Machine-learning estimates, not calculations

crystal & method & remark & ideal work of separation [J/m^2] \\
\hline
Pm-3m HfRu(110) on Pm-3m NbIr3(110) & surrogate r²SCAN+rVV10 & - & 5.2 \\
NaInS$_{2}$(10$\bar{1}$4) [R$\bar{3}$m] covered by FeCo(110) [Pm$\bar{3}$m] & surrogate r²SCAN+rVV10 & this method failed a lab check: work of separation & 1.8 \\
Dy(10$\bar{1}$1) [P6$_{3}$/mmc] covered by CoSn$_{2}$(101) [I4/mcm] & surrogate r²SCAN+rVV10 & - & 2.4 \\
K$_{2}$SnCl$_{6}$(111) [Fm$\bar{3}$m] covered by YSF(0001) [P6$_{3}$/mmc] & surrogate r²SCAN+rVV10 & - & 0.4 \\
Se(10$\bar{1}$0) [P3$_{1}$21] covered by Si(110) [Fd$\bar{3}$m] & surrogate r²SCAN+rVV10 & - & 1.4 \\
MgSiN$_{2}$(120) [Pna2$_{1}$] covered by Cu(100) [Fm$\bar{3}$m] & surrogate r²SCAN+rVV10 & this method failed a lab check: work of separation & 2.1 \\
BaMg$_{2}$Sb$_{2}$(0001) [P$\bar{3}$m1] covered by YbPd(111) [Pm$\bar{3}$m] & surrogate r²SCAN+rVV10 & this method failed a lab check: work of separation & 2.2 \\
Mg(10$\bar{1}$1) [P6$_{3}$/mmc] covered by CuAu$_{3}$(110) [Pm$\bar{3}$m] & surrogate r²SCAN+rVV10 & - & 2.8 \\